Surrogate-model predictions

ML-HSE06 gives K at an interstitial site and Mn at an interstitial site side by side in baddeleyite-type HfO2 (remark: shallow levels aren't counted) a ε(-1/-2) above the valence band maximum of 5.64 eV.